Surrogate-model predictions

{"compound": "m-ZrO2", "system": "Ca–In complex (CaZr–InZr)", "method": "ML-estimated HSE06", "remark": "shallow levels aren't counted", "acceptor ionization energy (0/-1) [eV]": 0.84}
{"compound": "α-Al2O3", "system": "Ga–Mo complex (GaAl–MoAl)", "method": "ML-predicted HSE06", "remark": "shallow levels aren't counted", "(-2/-3) triple acceptor level above the valence band [eV]": 7.71}